Estimated by a model fitted to DFT

According to ML-estimated HSE, the Li–Cu complex (Li<sub>i</sub>–Cu<sub>Ga</sub>) in β-gallium oxide (space group C2/m, No. 12) has a pairing energy for Cu<sub>Ga</sub><sup>0</sup> + Li<sub>i</sub><sup>+1</sup> → (Cu<sub>Ga</sub>-Li<sub>i</sub>)<sup>+1</sup> (energy released on pairing) of 0.4 eV. At the ML-HSE level, the C–Al complex (C<sub>i</sub>–Al<sub>Zn</sub>) in wurtzite zinc oxide shows a pairing energy for Al<sub>Zn</sub><sup>+1</sup> + C<sub>i</sub><sup>+2</sup> → (Al<sub>Zn</sub>-C<sub>i</sub>)<sup>+3</sup> (energy released on pairing) of -1.2 eV. According to ML-HSE, interstitial Cr next to interstitial Cu in monoclinic HfO2 (space group P21/c) has a pairing energy for Cr<sub>i</sub><sup>0</sup> + Cu<sub>i</sub><sup>+1</sup> → (Cr<sub>i</sub>-Cu<sub>i</sub>)<sup>+1</sup> (energy released on pairing) of 0.53 eV. According to ML-estimated HSE, the Zn–C complex (Zn<sub>In</sub>–C<sub>In</sub>) in bixbyite indium oxide (space group Ia-3, No. 206) has a pairing energy for C<sub>In</sub><sup>+1</sup> + Zn<sub>In</sub><sup>+1</sup> → (C<sub>In</sub>-Zn<sub>In</sub>)<sup>+2</sup> (energy released on pairing) of 0.88 eV. According to ML-estimated HSE, the Cu–Mo complex (Cu<sub>i</sub>–Mo<sub>W</sub>) in 2H-tungsten diselenide (space group P6<sub>3</sub>/mmc, No. 194) has a pairing energy for neutral defects (energy released on pairing) of -0.08 eV. At the ML-predicted HSE level, the Y–W complex (Y<sub>Sr</sub>–W<sub>Ti</sub>) in tetragonal strontium titanate shows a pairing energy for neutral defects (energy released on pairing) of -0.11 eV. At the ML-predicted HSE level, the Fe–Al complex (Fe<sub>i</sub>–Al<sub>Ga</sub>) in wurtzite gallium nitride shows a pairing energy for Al<sub>Ga</sub><sup>0</sup> + Fe<sub>i</sub><sup>+2</sup> → (Al<sub>Ga</sub>-Fe<sub>i</sub>)<sup>+2</sup> (energy released on pairing) of 0.04 eV. At the surrogate HSE level, interstitial vanadium paired with Al-site Fe in wurtzite aluminum nitride shows a pairing energy for Fe<sub>Al</sub><sup>-1</sup> + vanadium<sub>i</sub><sup>0</sup> → (Fe<sub>Al</sub>-vanadium<sub>i</sub>)<sup>-1</sup> (energy released on pairing) of 1.18 eV. According to surrogate HSE, interstitial vanadium paired with Al-site Be in α-alumina has a pairing energy for Be<sub>Al</sub><sup>-1</sup> + vanadium<sub>i</sub><sup>-1</sup> → (Be<sub>Al</sub>-vanadium<sub>i</sub>)<sup>-2</sup> (energy released on pairing) of 0.29 eV. According to estimated HSE, interstitial Cl next to interstitial F in MgO (space group Fm-3m) has a pairing energy for Cl<sub>i</sub><sup>+1</sup> + F<sub>i</sub><sup>-1</sup> → (Cl<sub>i</sub>-F<sub>i</sub>)<sup>0</sup> (energy released on pairing) of 1.2 eV. At the surrogate HSE level, the Mn–Al complex (Mn<sub>i</sub>–Al<sub>C</sub>) in carbon (space group Fd-3m, No. 227) shows a pairing energy for Al<sub>C</sub><sup>-1</sup> + Mn<sub>i</sub><sup>+1</sup> → (Al<sub>C</sub>-Mn<sub>i</sub>)<sup>0</sup> (energy released on pairing) of 2 eV. At the ML-HSE level, Nb on Cu's site next to Si on Cu's site in Cu2O (space group Pn-3m) shows a pairing energy for neutral defects (energy released on pairing) of 0.34 eV. At the ML-predicted HSE level, the Na–Sr complex (Na<sub>i</sub>–Sr<sub>Si</sub>) in α-quartz silica (space group P3<sub>2</sub>21, No. 154) shows a pairing energy for Sr<sub>Si</sub><sup>-1</sup> + Na<sub>i</sub><sup>+1</sup> → (Sr<sub>Si</sub>-Na<sub>i</sub>)<sup>0</sup> (energy released on pairing) of 1.89 eV. According to ML-estimated HSE, the Ge–C complex (Ge<sub>Zr</sub>–C<sub>Zr</sub>) in monoclinic zirconia (space group P2<sub>1</sub>/c, No. 14) has a pairing energy for C<sub>Zr</sub><sup>0</sup> + Ge<sub>Zr</sub><sup>-2</sup> → (C<sub>Zr</sub>-Ge<sub>Zr</sub>)<sup>-2</sup> (energy released on pairing) of 0.99 eV. At the estimated HSE level, In on Zr's site next to Mg on Zr's site in ZrSiO4 (space group I41/amd) shows a pairing energy for neutral defects (energy released on pairing) of 0.63 eV. At the surrogate HSE level, interstitial Co next to interstitial O in h-BN (space group P63/mmc) shows a pairing energy for Co<sub>i</sub><sup>+2</sup> + O<sub>i</sub><sup>0</sup> → (Co<sub>i</sub>-O<sub>i</sub>)<sup>+2</sup> (energy released on pairing) of 0.93 eV. At the ML-HSE level, the W–Mg complex (W<sub>C</sub>–Mg<sub>Si</sub>) in 4H-silicon carbide shows a pairing energy for Mg<sub>Si</sub><sup>-2</sup> + W<sub>C</sub><sup>+1</sup> → (Mg<sub>Si</sub>-W<sub>C</sub>)<sup>-1</sup> (energy released on pairing) of 1.93 eV. At the ML-HSE level, the Ga–As complex (Ga<sub>In</sub>–As<sub>In</sub>) in zinc-blende indium phosphide shows a pairing energy for As<sub>In</sub><sup>+1</sup> + Ga<sub>In</sub><sup>0</sup> → (As<sub>In</sub>-Ga<sub>In</sub>)<sup>+1</sup> (energy released on pairing) of 0.03 eV. According to ML-HSE, the S–Ge complex (S<sub>O</sub>–Ge<sub>La</sub>) in A-type lanthanum oxide has a pairing energy for Ge<sub>La</sub><sup>+1</sup> + S<sub>O</sub><sup>+4</sup> → (Ge<sub>La</sub>-S<sub>O</sub>)<sup>+5</sup> (energy released on pairing) of 1.34 eV. According to ML-estimated HSE, Zn on Ga's site next to interstitial Mn in zinc-blende GaP (space group F-43m) has a pairing energy for Zn<sub>Ga</sub><sup>-1</sup> + Mn<sub>i</sub><sup>+2</sup> → (Zn<sub>Ga</sub>-Mn<sub>i</sub>)<sup>+1</sup> (energy released on pairing) of 1.07 eV. According to ML-estimated HSE, La on Hf's site next to interstitial Na in HfZrO4 (space group Pc) (an ordered alloy) has a pairing energy for La<sub>Hf</sub><sup>-1</sup> + Na<sub>i</sub><sup>-1</sup> + e⁻ → (La<sub>Hf</sub>-Na<sub>i</sub>)<sup>-3</sup> (energy released on pairing) of 0.34 eV. According to estimated HSE, the Cu–Ga complex (Cu<sub>i</sub>–Ga<sub>Ge</sub>) in diamond-cubic germanium (space group Fd-3m, No. 227) has a pairing energy for neutral defects (energy released on pairing) of 1.16 eV. At the ML-HSE level, Zn on Si's site next to interstitial vanadium (V, which isn't a vacancy) in diamond cubic Si (space group Fd-3m) shows a pairing energy for neutral defects (energy released on pairing) of 2.62 eV. At the surrogate HSE level, the N–vacancy complex (N<sub>i</sub>–Va<sub>Cd</sub>) in sphalerite-type cadmium telluride shows a pairing energy for neutral defects (energy released on pairing) of 1.29 eV. At the surrogate HSE level, the vacancy–Fe complex (Va<sub>O</sub>–Fe<sub>In</sub>) in IGZO (space group P2/m, No. 10) (an ordered alloy) shows a pairing energy for Fermi level at the valence band maximum (energy released on pairing) of -0.23 eV. At the ML-predicted HSE level, the Li–As complex (Li<sub>Ca</sub>–As<sub>F</sub>) in cubic calcium fluoride shows a pairing energy for As<sub>F</sub><sup>+2</sup> + Li<sub>Ca</sub><sup>-1</sup> → (As<sub>F</sub>-Li<sub>Ca</sub>)<sup>+1</sup> (energy released on pairing) of 2.64 eV. According to ML-HSE, Ga on Zn's site next to Na on Zn's site in zinc-blende ZnS (space group F-43m) has a pairing energy for Fermi level at the conduction band minimum (energy released on pairing) of -0.01 eV. According to ML-estimated HSE, the Be–Si complex (Be<sub>i</sub>–Si<sub>O</sub>) in anatase titanium dioxide has a pairing energy for Si<sub>O</sub><sup>0</sup> + Be<sub>i</sub><sup>+2</sup> → (Si<sub>O</sub>-Be<sub>i</sub>)<sup>+2</sup> (energy released on pairing) of 0.39 eV. According to ML-predicted HSE, the Si–Be complex (Si<sub>Zn</sub>–Be<sub>Zn</sub>) in zinc-blende ZnSe has a pairing energy for neutral defects (energy released on pairing) of 0.21 eV. At the ML-estimated HSE level, the Na–As complex (Na<sub>i</sub>–As<sub>Si</sub>) in beta-silicon nitride (space group P6<sub>3</sub>/m, No. 176) shows a pairing energy for As<sub>Si</sub><sup>-1</sup> + Na<sub>i</sub><sup>+1</sup> → (As<sub>Si</sub>-Na<sub>i</sub>)<sup>0</sup> (energy released on pairing) of 1.27 eV.